- Bi3AsS6 (Cmc2_1, orthorhombic): ML-r²SCAN+rVV10 estimated derivative of the band gap with respect to ln V 1.9 eV
- layered double perovskite Cs4CdSb2Cl12: ML-r²SCAN+rVV10 estimated derivative of the band gap with respect to ln V 1.9 eV
- SrCaCd2O4 (R-3m): ML-DFT (r2SCAN) estimated derivative of the band gap with respect to ln V -3.9 eV
- InTeCl (P4/nmm): ML-r²SCAN+rVV10 estimated derivative of the band gap with respect to ln V 2.0 eV
- Bi2O2(SO4) (Ccce): ML-DFT (r2SCAN) estimated derivative of the band gap with respect to ln V -2.1 eV
- BaRaSc2O6 (Pna2_1, orthorhombic): ML-DFT (r2SCAN) estimated derivative of the band gap with respect to ln V -1.2 eV
- BiSc2Si2O9 (P1, triclinic): ML-r²SCAN+U+rVV10 estimated derivative of the band gap with respect to ln V -0.8 eV
- InZnAsSe (R3m, rhombohedral): ML-r²SCAN+rVV10 estimated derivative of the band gap with respect to ln V -3.4 eV
- VNbO2F6 (P-1, triclinic): ML-r²SCAN+rVV10 estimated derivative of the band gap with respect to ln V 0.5 eV
- ZnSb2F8 (C2/m, monoclinic): ML-r²SCAN+rVV10 estimated derivative of the band gap with respect to ln V 0.5 eV
- CuMgYSe3 (P2_1/m, monoclinic): ML-DFT (r2SCAN) estimated derivative of the band gap with respect to ln V 0.9 eV
- C4H4S4Pb (P21/c): ML-r²SCAN+rVV10 estimated derivative of the band gap with respect to ln V 0.9 eV
- RbKAgP (P21/m): ML-r²SCAN+rVV10 estimated derivative of the band gap with respect to ln V -0.5 eV
- Sn2(PO4)F (Ama2, orthorhombic): ML-DFT (r2SCAN) estimated derivative of the band gap with respect to ln V 2.5 eV
- TiTaO4 (I41md): ML-r²SCAN+U estimated derivative of the band gap with respect to ln V 5.0 eV
- AuBaPO4 (Pnma): ML-DFT (r2SCAN) estimated derivative of the band gap with respect to ln V -0.4 eV
- CaGa2GeO6 (C2/c): ML-DFT (r2SCAN) estimated derivative of the band gap with respect to ln V -1.9 eV
- C6H15ClN3NaO3 (P31c): ML-r²SCAN+rVV10 estimated derivative of the band gap with respect to ln V -2.9 eV
- Na5Eu4Si4O16F (I-4, tetragonal): ML-DFT (r2SCAN) estimated derivative of the band gap with respect to ln V -1.8 eV
- C8H10SnK2N2 (C2/c, monoclinic): ML-r²SCAN+rVV10 estimated derivative of the band gap with respect to ln V 1.7 eV
- MnSc2TiO6 (R3): ML-DFT (r2SCAN) estimated derivative of the band gap with respect to ln V 3.6 eV
- Ba2Al3O5(OH)3 (Cmce, orthorhombic): ML-DFT (r2SCAN) estimated derivative of the band gap with respect to ln V -5.0 eV
- Na7Nb(SO4)6 (R-3, rhombohedral): ML-DFT (r2SCAN) estimated derivative of the band gap with respect to ln V -0.3 eV
- Na2Li2HfAg4S6 (P2/c, monoclinic): ML-DFT (r2SCAN) estimated derivative of the band gap with respect to ln V 1.2 eV